Learned estimates of DFT results (not first-principles results):

Task: estimate the ML-r²SCAN result for PtInF6 (space group P-1).
Answer: average phonon wavenumber 267 1/cm

Q: What does ML-r2SCAN+rVV10 shifted to the HSE06 gap give for KZnSI (space group Pmma)?
A: The limiting efficiency of a 0.5-micrometre-thick solar cell based on the direct absorption spectrum is 0.2 %.